{"compound": "Np₂CeSr₃N₆ (001)", "space_group": "No. 12", "method": "ML-DFT-r2SCAN", "γ_surf [J/m^2]": 0.93}
{"compound": "Hf₉N₇ (101)", "space_group": "No. 12", "method": "ML-DFT-r2SCAN", "γ_surf [J/m^2]": 1.80}
{"compound": "W₃Ta₁₃ (100)", "space_group": "No. 38", "method": "ML-r2SCAN+rVV10", "γ_surf [J/m^2]": 3.14}
{"compound": "GaHo₃Te₂ (011)", "space_group": "No. 71", "method": "ML-r2SCAN+rVV10", "γ_surf [J/m^2]": 1.01}